Estimates, from a fitted model

Columns: ML-estimated Debye characteristic temperature [K]; ML-estimated polycrystalline shear modulus [GPa]; ML-estimated enthalpy of formation [eV/atom]; ML-estimated volume per atom [Å³]; ML-estimated linear thermal expansion coefficient [10⁻⁶/K]
tetragonal LaGe₃Ru (#107) = 299 48 -0.66 19.6 12
CaCu₂Sb₂ = 234 21 -0.47 21 17
Rb₃MnZnF₇ = 313 25 -2.94 16.3 21
Ce₅Ni₄ = 163 16 -0.35 22 14
Si₀.₉Nb₀.₁ = 587 90 -0.15 16.2 8
MnNiSb₃ = 240 37 -0.21 21 14
YPd = 244 31 -0.86 22 15
CMn₆Mo₆ = 424 100 -0.08 12.9 10